About these data: all values are estimated by a machine-learned model of the named method and are neither calculated nor measured. Some random noise has been added.

The surrogate r2SCAN+rVV10 relaxed separation work for an overlayer of Cu(111) on In2O3(0001) (corundum structure) with 2.5e14 Cr atoms per square centimetre at the buried interface (remark: this method failed a lab check: a work of adhesion's change between two substrates) is about 1.2 J/m2.
Surrogate r2SCAN puts the relaxed work of adhesion for Ag(111) deposited over 13.8 O atoms per square nanometre on MgAl2O4(001) (spinel structure) (remark: not checked against measurements) at about 0.2 J/m2.
The predicted relaxed interfacial work of separation for the interface between Ta(110) and MoSi-ended A15-type Mo3Si(001) containing 1.3e15 atoms/cm² of N (remark: not checked against measurements), using surrogate r2SCAN, is 2.0 J/m².
Our surrogate r2SCAN+rVV10 estimate of the relaxed interfacial work of separation for the Ru(0001)/Hf-ended aluminium diboride-type HfB2(0001) interface with 5.0e14 atoms/cm² of O (remark: this method has passed no lab check, and failed one on pairs that react) is 2.84 J/m2.
Property: relaxed separation work; system: the interface between Pt(111) and CuAl2-type Ni2B(101) containing 12.6 H atoms per square nanometre (remark: not checked against measurements); surrogate r2SCAN value: 2.2 J/m².
Using surrogate r2SCAN+rVV10, we find that the relaxed work of separation (impurity left on the energetically preferred surface) for the interface between Bi(0001) and MoSi2(110) (molybdenum disilicide structure) containing 7.3 atoms of Cr per square nanometre (remark: this method has passed no lab check, and failed one on pairs that react) is 2.4 J/m2.
